formula & space group & system & functional & remark & acceptor level (0/-1) above E$_v$ [eV] \\
\hline
BaAg2SnSe4 & I222 & N on Se's site & ML-r²SCAN+rVV10 with HSE06 band edges & further charges may be stable & 0.00 \\
Bi$_2$MnSnS$_6$ & P$\bar{1}$, No. 2 & antisite Bi on the Sn sublattice (BiSn) & ML-DD-RSH-CAM & further charges may be stable & 0.36 \\
SiS$_2$ & Ibam, No. 72 & Cl incorporated on the S sublattice (ClS) & ML-DFT-HSE06 & further charges may be stable & 2.82 \\
As$_2$P$_3$Se$_9$ & P2$_1$/c, No. 14 & C incorporated on the P sublattice (CP) & ML-DFT-HSE06 & further charges may be stable & 0.47 \\
BaO & Fm-3m & C on O's site & ML-DFT-HSE06 & further charges may be stable & 2.75 \\
Mg$_2$TeS & P$\bar{4}$m2, No. 115 & Mg vacancy (VMg) & ML-DFT-HSE06 & further charges may be stable & 1.14 \\
CsKTiO$_3$ & Pm, No. 6 & Fe incorporated on the O sublattice (FeO) & ML-r²SCAN with HSE06 band edges & further charges may be stable & 3.89 \\
Bi2Ga4O9 & Pbam & Mn on Ga's site & ML-r²SCAN with HSE06 band edges & further charges may be stable & 2.98 \\
Mg$_4$Te$_3$S & Pmn2$_1$, No. 31 & Cl incorporated on the S sublattice (ClS) & ML-DD-RSH-CAM & further charges may be stable & 3.39 \\
Cu2SrSnSe4 & I-4 & Cu vacancy & ML-r²SCAN with HSE06 band edges & further charges may be stable & 0.04 \\
CdAlAsSe & R3m, No. 160 & Mg incorporated on the Al sublattice (MgAl) & ML-r²SCAN+rVV10 with HSE06 band edges & further charges may be stable & 0.12 \\
ZnPt$_3$O$_6$ & Cmmm, No. 65 & O vacancy (VO) & ML-DFT-HSE06 & further charges may be stable & 0.41 \\
BaInF5 & C2/c & F vacancy & ML-r²SCAN with HSE06 band edges & further charges may be stable & 5.70 \\
La2ZrO5 & P21/c & Sb on O's site & ML-r²SCAN with HSE06 band edges & further charges may be stable & 3.02 \\
In$_2$Sn(BO$_3$)$_2$F$_2$ & I4$_1$/amd, No. 141 & N incorporated on the O sublattice (NO) & ML-r²SCAN with HSE06 band edges & further charges may be stable & 1.50 \\
Cd$_5$InCuI$_{11}$Br & P2$_1$/c, No. 14 & H interstitial (H$_\text{i}$) & ML-r²SCAN+rVV10 with HSE06 band edges & further charges may be stable & 1.11 \\